Machine-learning estimates, not calculations

TiN(001) on LaGaO3(100) (orthorhombic perovskite structure)
functional: ML-r2SCAN+rVV10
remark: this method failed a lab check: a work of adhesion's change between two substrates
separation work: 1.8 J m-2

Pm-3m MgAu(110) on C2/m Sc2Si2O7(010)
functional: ML-r2SCAN+rVV10
remark: this method failed a lab check: work of separation
ideal work of separation (W_sep): 1.3 J m-2

rhombohedral Ba3Nb2O8(0001) with a cubic TbHg(111) overlayer
functional: ML-r2SCAN+rVV10
remark: this method failed a lab check: work of separation
ideal work of separation (W_sep): 1.1 J m-2

CsCl-type YbPd(110) with a D8m V5Si3(101) overlayer
functional: ML-r2SCAN+rVV10
ideal work of separation (W_sep): 2.8 J m-2

Ca(111) on Mo2C(110) (ζ-Fe2N structure)
functional: ML-r2SCAN+rVV10
remark: this method has passed no lab check, and failed one on pairs that react
separation work: 2.5 J m-2

D03 Fe3Al(100) with an orthorhombic TiGe2(111) overlayer
functional: ML-r2SCAN+rVV10
ideal work of separation (W_sep): 3.4 J m-2

tetragonal Ba2ZnN2(101) with a rhombohedral RbErS2(0001) overlayer
functional: ML-r2SCAN+rVV10
ideal work of separation (W_sep): 0.9 J m-2

Fd-3m LaRh2(110) on P-43m Cu3NbSe4(100)
functional: ML-r2SCAN+rVV10
remark: this method failed a lab check: work of separation
ideal work of separation (W_sep): 1.8 J m-2

Rh(001) on RuB2(210) (ruthenium diboride structure)
functional: ML-r2SCAN+rVV10
remark: this method has passed no lab check, and failed one on pairs that react
separation work: 4.5 J m-2

4H-CdBr2(0001) [4H polytype] with a cubic RuAl(110) overlayer
functional: ML-r2SCAN+rVV10
remark: this method failed a lab check: work of separation
ideal work of separation (W_sep): 0.4 J m-2

orthorhombic LaRh(010) with an orthorhombic ZrPtGe(100) overlayer
functional: ML-r2SCAN+rVV10
ideal work of separation (W_sep): 2.5 J m-2

rhombohedral RbTmO2(0001) with a tetragonal Cu2ZnSiTe4(001) overlayer
functional: ML-r2SCAN+rVV10
ideal work of separation (W_sep): 0.3 J m-2

orthorhombic MoO3(100) with a tetragonal BaO2(001) overlayer
functional: ML-r2SCAN+rVV10
ideal work of separation (W_sep): 0.5 J m-2

tetragonal Sr4As2O(101) with a fcc Pt(111) overlayer
functional: ML-r2SCAN+rVV10
remark: this method failed a lab check: work of separation
ideal work of separation (W_sep): 2.2 J m-2

Pu2C3-type Y2C3(100) with an orthorhombic VB(010) overlayer
functional: ML-r2SCAN+rVV10
ideal work of separation (W_sep): 3.5 J m-2

I4/mcm Ta2B(211) on P4/nmm BaZrN2(001)
functional: ML-r2SCAN+rVV10
remark: this method failed a lab check: work of separation
ideal work of separation (W_sep): 1.6 J m-2

tetragonal CuGaSe2(101) with a rhombohedral PtTe(0001) overlayer
functional: ML-r2SCAN+rVV10
remark: this method failed a lab check: work of separation
ideal work of separation (W_sep): 0.4 J m-2

I41md TaAs(101) on P63/mmc Lu(0001)
functional: ML-r2SCAN+rVV10
ideal work of separation (W_sep): 3.7 J m-2

cubic Si(110) with a cubic Laves phase NdPt2(111) overlayer
functional: ML-r2SCAN+rVV10
remark: this method failed a lab check: work of separation
ideal work of separation (W_sep): 3.2 J m-2

trigonal SrMg2As2(0001) with a hexagonal Zn(0001) overlayer
functional: ML-r2SCAN+rVV10
remark: this method failed a lab check: work of separation
ideal work of separation (W_sep): 1.1 J m-2

Fm-3m Au(100) on R-3 La4Ti3O12(0001)
functional: ML-r2SCAN+rVV10
remark: this method failed a lab check: work of separation
ideal work of separation (W_sep): 0.7 J m-2

tetragonal TiH2(101) with a tetragonal Y2BiO2(103) overlayer
functional: ML-r2SCAN+rVV10
ideal work of separation (W_sep): 1.2 J m-2

Re(0001) deposited on ZnF2(100)
functional: ML-r2SCAN+rVV10
remark: this method has passed no lab check, and failed one on pairs that react
separation work: 0.8 J m-2

Sb(0001) deposited on baddeleyite-structured ZrO2(−111)
functional: ML-r2SCAN+rVV10
remark: this method failed a lab check: a work of adhesion's change between two substrates
separation work: 0.4 J m-2

trigonal Sc2C(0001) with a rutile IrO2(101) overlayer
functional: ML-r2SCAN+rVV10
ideal work of separation (W_sep): 5.3 J m-2

monoclinic MgV2O6(10-1) with a B2 ErMg(111) overlayer
functional: ML-r2SCAN+rVV10
remark: this method failed a lab check: work of separation
ideal work of separation (W_sep): 2.7 J m-2

Fm-3m Pd(110) on P-4m2 HgCdTe2(112) [zincblende (110)]
functional: ML-r2SCAN+rVV10
remark: this method failed a lab check: work of separation
ideal work of separation (W_sep): 2.3 J m-2

C2/c Cu6Sn5(001) on Pnma GeS(001)
functional: ML-r2SCAN+rVV10
remark: this method failed a lab check: work of separation
ideal work of separation (W_sep): 0.8 J m-2

tetragonal MgF2(110) with an α-Al(100) overlayer
functional: ML-r2SCAN+rVV10
remark: this method failed a lab check: work of separation
ideal work of separation (W_sep): 0.5 J m-2

Cmcm BaCu4S3(011) on I4/mmm Th2N2Te(103)
functional: ML-r2SCAN+rVV10
ideal work of separation (W_sep): 1.2 J m-2

orthorhombic Pd7Se4(010) with a tetragonal HfSiS(001) overlayer
functional: ML-r2SCAN+rVV10
ideal work of separation (W_sep): 1.1 J m-2

P63/mmc Mg(0001) on R-3m Ba3As2O8(0001)
functional: ML-r2SCAN+rVV10
remark: this method failed a lab check: work of separation
ideal work of separation (W_sep): 0.3 J m-2